Machine-learning estimates for real and hypothetical materials (not simulated directly)

ML-r2SCAN+rVV10 gives single-layer WSSe (Se side down) contacted by Rh(110) an energy per unit area to separate the interface into unrelaxed slabs of 1.41 J m-2.
ML-r2SCAN+rVV10 predicts that single-layer antimonene contacted by Ru(101̄1) has an energy per unit area to separate the interface into unrelaxed slabs of 2.75 J m-2.
ML-r2SCAN+rVV10 gives single-layer PbI₂ contacted by ZrSiSe an energy per unit area to separate the interface into unrelaxed slabs of 0.21 J m-2.
ML-r2SCAN+rVV10 predicts that single-layer ZrSe₂ contacted by Zr(0001) has an energy per unit area to separate the interface into unrelaxed slabs of 2.46 J m-2.